Machine-learning estimates, not calculations

1. HfO2 (hafnium oxide) (space group Pca2_1, #29), S-Ni pair (S(O)–Ni(i)): ML-predicted HSE06 (remark: shallow levels aren't counted) (-3/-4) defect level above the top of the valence band 6.07 eV